About these data: all values are estimated by a machine-learned model of the named method and are neither calculated nor measured. Some random noise has been added.

We report the ML-predicted hybrid DFT (HSE06) association energy (neutral defects, positive means attraction) for Re(Si)-Y(Si) in silicon as about 2.37 eV.
The ML-predicted hybrid DFT (HSE06) binding energy Eb (positive means attraction) for neutral pair from neutral constituents for a complex of an interstitial sodium atom and an interstitial copper atom in α-germanium is 0.5 eV.
For Re on Ge's site next to Sb on Ge's site in zinc-blende SiGe (F-43m, an ordered alloy), we find the ML-predicted hybrid DFT (HSE06) binding energy Eb (energy released on pairing) for neutral defects to be 1.1 eV.
Modelling the Co interstitial trapped by a vacancy whose nearest neighbours include three B in diamond-cubic Ge (Fd-3m) with ML-predicted hybrid DFT (HSE06), one finds that the interstitial detachment energy (cost of moving the added interstitial far from the cluster, all species neutral) is 2.9 eV.
Using ML-predicted hybrid DFT (HSE06), we find that the binding energy (positive if they attract) (between neutral defects) for a vacancy of Ge next to Sc on Ge's site in zinc-blende SiGe (F-43m, an ordered alloy) is 3.0 eV.
We report the ML-predicted hybrid DFT (HSE06) sequential binding energy (energy with which the preformed neutral cluster holds one further neutral interstitial) for a vacancy with one Sb on neighbouring lattice sites in diamond cubic Si (Fd-3m) with the Ni interstitial attached as about 3.3 eV.
When the W_Ge-W_Ge associate in Ge is treated with ML-predicted hybrid DFT (HSE06), the binding energy of the complex for neutral defects (isolated defects minus complex) is 1.0 eV.
